AgMg(110) on α-cristobalite-type SiO₂(111) by ML-r2SCAN+rVV10 (remark: this method failed a lab check) => work of separation 0.98 J/m²
NiAl(110) on ZnWO₄(010) by ML-r2SCAN+rVV10 (remark: this method failed a lab check) => work of separation 0.84 J/m²
Cd(0001) on BeO(112̄0) by ML-r2SCAN+rVV10 (remark: this method failed a lab check) => work of separation 0.39 J/m²
Au(001) on La₂O₃(0001) by ML-r2SCAN+rVV10 (remark: this method failed a lab check) => work of separation 0.84 J/m²
Ca(001) on NbN(001) by ML-r2SCAN+rVV10 (remark: this method failed a lab check) => work of separation 1.36 J/m²
Rh(111) on Nb-ended NbB₂(0001) by ML-r2SCAN+rVV10 (remark: this method failed a lab check) => work of separation 6.16 J/m²
Ag(111) on MgTiO₃(0001) by ML-r2SCAN+rVV10 (remark: this method failed a lab check) => work of separation 0.73 J/m²
La(001) on B-ended NbB₂(0001) by ML-r2SCAN+rVV10 (remark: this method failed a lab check) => work of separation 4.04 J/m²
Rh(001) on Ta-ended Ta2N(10−11) (ε-Fe2N structure) by ML-r2SCAN+rVV10 (remark: this method failed a lab check) => work of separation 5.95 J/m²
Na(110) on ThO2(110) (fluorite structure) by ML-r2SCAN+rVV10 (remark: this method failed a lab check) => work of separation 0.78 J/m²
Cu(001) on Ca-ended CaTiO3(010) (orthorhombic perovskite structure) by ML-r2SCAN+rVV10 (remark: this method failed a lab check) => work of separation 0.98 J/m²
Ir(001) on VC(110) by ML-r2SCAN+rVV10 (remark: this method failed a lab check) => work of separation 5.56 J/m²
Y(0001) on ReB₂(112̄0) by ML-r2SCAN+rVV10 (remark: this method failed a lab check) => work of separation 4.27 J/m²
CuZn(110) on B-ended AlB₂(0001) by ML-r2SCAN+rVV10 (remark: this method failed a lab check) => work of separation 2.77 J/m²
Sb(0001) on V-ended V₃Si(001) by ML-r2SCAN+rVV10 (remark: this method failed a lab check) => work of separation 2.02 J/m²
Fe(110) on LaScO₃(001) by ML-r2SCAN+rVV10 (remark: this method failed a lab check) => work of separation 1.84 J/m²
Zn(0001) on PtCoO₂(112̄0) by ML-r2SCAN+rVV10 (remark: this method failed a lab check) => work of separation 1.75 J/m²
Ru(0001) on Y-ended YB₂(0001) by ML-r2SCAN+rVV10 (remark: this method failed a lab check) => work of separation 3.97 J/m²
Ca(111) on YPO₄(100) by ML-r2SCAN+rVV10 (remark: this method failed a lab check) => work of separation 0.92 J/m²
Ni(111) on Ta₂O₅(111) by ML-r2SCAN+rVV10 (remark: this method failed a lab check) => work of separation 1.32 J/m²
Co(0001) on Ni₂Si(210) by ML-r2SCAN+rVV10 (remark: this method failed a lab check) => work of separation 4.08 J/m²
Cu(111) on BeO(112̄0) by ML-r2SCAN+rVV10 (remark: this method failed a lab check) => work of separation 0.64 J/m²
Ni(111) on Ta2C(01−12) (anti-CdI2 structure) by ML-r2SCAN+rVV10 (remark: this method failed a lab check) => work of separation 4.17 J/m²
Cu(001) on Pt₂Si(100) by ML-r2SCAN+rVV10 (remark: this method failed a lab check) => work of separation 3.22 J/m²